Surrogate-model predictions

TiN(001) on top of rock salt-structured VN(110) by surrogate r2SCAN+rVV10 (remark: this method has passed no lab check, and failed one on pairs that react) => work of separation 2.4 J/m²
tetragonal VNi3(101) on top of hexagonal Hf5Al3N(10-11) by surrogate r2SCAN+rVV10 => work of separation 4.7 J/m²